Estimates, from a fitted model

Columns: ML-estimated shear modulus [GPa]; ML-estimated Young modulus [gigapascals]
BeGe$_{3}$Br$_{2}$Cl$_{12}$ | 5.3 13.5
Cu$_{2}$Ga$_{0.04}$Ge$_{0.96}$Se$_{3}$ | 22.1 56
Sc$_{3}$Fe$_{2}$B | 50 132
H$_{2}$Ti$_{6}$S$_{13}$ | 24.1 61
AsRh2 | 71 187
Ta0.9Ti0.1V2 | 48.5 129
SrTaI$_{7}$ | 6.2 16.1
Fe1.53Co2.47 | 80 207
Si$_{0.91}$Al$_{0.09}$O$_{1.972}$H$_{0.016}$ | 47.3 112
CeMgAu$_{2}$ | 25.2 69
Dy$_{2}$(FeSi)$_{3}$ | 70 183
NbCrV | 60 164
CrSeO$_{4}$ | 47.5 116
Mg$_{3}$Sb$_{1.4925}$Sc$_{0.3483}$Bi$_{0.1492}$Te$_{0.01}$ | 22.9 59
cubic Al$_{0.8}$Rh$_{0.316}$Co$_{6.004}$W$_{0.88}$ [Pm$\bar{3}$m] | 104 272
Cd$_{2}$Si | 33.3 83
monoclinic Tb$_{4}$Ga$_{3}$Co$_{2}$ [P2/m] | 37.6 99
Ni$_{3.04}$Al$_{0.88}$Ta$_{0.016}$P$_{0.064}$ | 81 215
Ce$_{0.75}$Er$_{0.25}$ | 14.8 37.2
SrLa$_{2}$Al$_{2}$O$_{7}$ | 98 237
Ca$_{5}$In$_{2}$N$_{7}$ | 57 140
NbAgTe$_{2}$O$_{7}$ | 37.5 91
V$_{1.94}$Mn$_{0.06}$Al$_{20.2}$ | 46.2 123
Rb$_{2}$CeTa$_{6}$W$_{4}$O$_{26}$ | 64 166
Ba$_{0.98}$Sr$_{0.02}$O | 35.9 94
MoRe | 128 337
TiH$_{4}$ | 34.1 85
V$_{8}$Si$_{7}$ | 120 294
Ba$_{0.92}$Ni$_{4}$Si$_{5.71}$Sn$_{6.29}$ | 51 131
SrAl$_{2}$Lu$_{2}$O$_{7}$ | 111 269
Nb$_{0.9}$Ta$_{0.1}$C$_{0.964}$ | 205 480
SrCaZnAs$_{2}$ | 33.4 81